Values estimated by a neural network (not calculations)

We ran ML-DFT (r2SCAN) on orthorhombic Hf₄PdRu₃ (space group Pmmm) and found that its largest spin moment within a sphere is 0.36 μB.
We ran ML-DFT (r2SCAN) on monoclinic TiMn₂As₄ (space group C2/m) and found that its largest spin moment within a sphere is 3.28 μB.